ML estimates for known or invented materials (not first-principles results):

Calculations on orthorhombic Sr7La2Nb6Mo2O31 in Imm2 with ML-r2SCANh yield an electronic dielectric constant of 4.26.
With ML-hybrid DFT (HSE06), we obtain for orthorhombic AgSeF5 in Pnma an electronic dielectric constant of 2.40.
With ML-DFT (r2SCAN), we obtain for monoclinic BeIn4S7 in C2/m a clamped-ion permittivity ε∞ computed with the r2SCAN functional of 7.18.
With ML-HSE06, on the structure from r2SCAN, we obtain for orthorhombic Cs2AlReSi2Au in Pmmn a HSE06 electronic dielectric constant of 8.8.
With ML-hybrid DFT (HSE06), we obtain for monoclinic SrP2O6 (strontium metaphosphate) in C2/c an electronic dielectric constant of 2.40.
Calculations on ZnGaAlSe4 in I-4 with ML-hybrid DFT (HSE06) yield an electronic dielectric constant of 6.01.
With ML-PBEsol+U, we obtain for triclinic CaV8O16 in P-1 an electronic dielectric constant of 9.0.
With ML-DFT (r2SCAN), we obtain for orthorhombic NaTlF4 in Pnma an electronic dielectric constant of 2.61.
With ML-PBEsol+U, we obtain for monoclinic La2ZrMnCo2F16 in C2/c an electronic dielectric constant of 2.44.
With ML-DFT (r2SCAN), we obtain for orthorhombic RaMgRh4O8 in Imm2 an electronic dielectric constant of 7.40.
Calculations on K2Ca2PoO6 in C2/m with ML-hybrid DFT (HSE06) yield an electronic dielectric constant of 3.07.
Calculations on orthorhombic SrTi4O9 in Pmmn with ML-DFT (r2SCAN) yield a clamped-ion permittivity ε∞ computed with the r2SCAN functional of 4.82.
With ML-r2SCANh, we obtain for triclinic Y16Bi15VO48 in P1 an electronic dielectric constant of 4.45.
With ML-DFT (r2SCAN), we obtain for SrMgZn2F8 in I-4 an electronic dielectric constant of 2.21.
With ML-hybrid DFT (HSE06), we obtain for Ra2Ta2O7 in Imma an electronic dielectric constant of 4.28.
Calculations on triclinic Si2CO2 in P1 with ML-hybrid DFT (HSE06) yield an electronic dielectric constant of 3.35.
Calculations on orthorhombic ZnHfN2 in Pnma with ML-hybrid DFT (HSE06) yield an electronic dielectric constant of 6.82.
Calculations on Sm3Ti2GaSnO12 in C2/m with ML-hybrid DFT (HSE06) yield an electronic dielectric constant of 4.48.
With ML-hybrid DFT (HSE06), we obtain for rhombohedral Mg4ZnS5 in R3m an electronic dielectric constant of 4.00.
With ML-DFT (r2SCAN), we obtain for hexagonal SrGa2As2 in P6_3/mmc a clamped-ion permittivity ε∞ computed with the r2SCAN functional of 12.4.
With ML-r2SCAN and r2SCAN+rVV10, we obtain for triclinic MgSb2H4F16 in P-1 an electronic dielectric constant of 1.97.
With ML-hybrid DFT (HSE06), we obtain for monoclinic NaGa2PO7 in P2_1 an electronic dielectric constant of 2.47.
With ML-DFT (r2SCAN), we obtain for tetragonal HfTi2Bi4O12 in I-42m an electronic dielectric constant of 5.93.
Calculations on monoclinic AgCu2VO4 in C2/c with ML-hybrid DFT (HSE06) yield an electronic dielectric constant of 5.24.